Surrogate-model predictions for materials that may not exist (not first-principles results):

Ba8Ge5N12 [Cmce] by ML-r²SCAN+SOC -> spin-splitting parameter α of the valence band 0.0000 eV Å
Y2PdPtO6 [C2/m] by ML-r²SCAN+SOC -> spin-splitting parameter α of the valence band 0.0000 eV Å
C₅H₁₄Br₂N₂O₃Pt [P-1] by ML-r²SCAN+SOC -> spin-splitting parameter α of the valence band 0.0000 eV Å
Ba₂Pb(OH)₈ [P2₁/c] by ML-r²SCAN+SOC -> spin-splitting parameter α of the valence band 0.0000 eV Å
Y3Al5O12 [Ia-3d] by ML-r²SCAN+SOC -> spin-splitting parameter α of the valence band 0.0000 eV Å
NaScP₂S₆ [P-31c] by ML-r²SCAN+SOC -> spin-splitting parameter α of the valence band 0.0000 eV Å
LiPrSiO₄ [I-4] by ML-r²SCAN+SOC -> spin-splitting parameter α of the valence band 0.0903 eV Å
NaRb2BO3 [Pmmn] by ML-r²SCAN+SOC -> spin-splitting parameter α of the valence band 0.0000 eV Å
C6H5CsF2O2 [P21/c] by ML-r²SCAN+SOC -> spin-splitting parameter α of the valence band 0.0000 eV Å
GaGeAsS [P3m1] by ML-r²SCAN+SOC -> spin-splitting parameter α of the valence band 0.1893 eV Å
LiTaSiO₅ [C2/c] by ML-r²SCAN+SOC -> spin-splitting parameter α of the valence band 0.0000 eV Å
C2H14F4O5SZr [P-1] by ML-r²SCAN+SOC -> spin-splitting parameter α of the valence band 0.0000 eV Å
Sr₅TeSe₄ [I4/m] by ML-r²SCAN+SOC -> spin-splitting parameter α of the valence band 0.0000 eV Å
YPaH₂S₄ [I4₁/acd] by ML-r²SCAN+SOC -> spin-splitting parameter α of the valence band 0.0000 eV Å
CsTl₃Br₄ [Cmmm] by ML-r²SCAN+SOC -> spin-splitting parameter α of the valence band 0.0000 eV Å
CaY₂PtO₆ [P2₁/c] by ML-r²SCAN+SOC -> spin-splitting parameter α of the valence band 0.0000 eV Å
Cs2ZrSbP6O18 [P1] by ML-r²SCAN+SOC -> spin-splitting parameter α of the valence band 0.0800 eV Å
Li₂SiSeS₂ [Cmc2₁] by ML-r²SCAN+SOC -> spin-splitting parameter α of the valence band 0.0907 eV Å
K₅PdO₂At [P4/mmm] by ML-r²SCAN+SOC -> spin-splitting parameter α of the valence band 0.0000 eV Å
CaSbTe2I [C2/m] by ML-r²SCAN+SOC -> spin-splitting parameter α of the valence band 0.0000 eV Å
cesium trifluorozincate (CsZnF₃) [Pnma] by ML-r²SCAN+SOC -> spin-splitting parameter α of the valence band 0.0000 eV Å
KCeAuS₃ [Cmcm] by ML-r²SCAN+SOC -> spin-splitting parameter α of the valence band 0.0000 eV Å
Na₂BiSbSe₄ [P2/m] by ML-r²SCAN+SOC -> spin-splitting parameter α of the valence band 0.0000 eV Å
CaAs₂O₃(VO₄)₂ [C2/c] by ML-r²SCAN+SOC -> spin-splitting parameter α of the valence band 0.0000 eV Å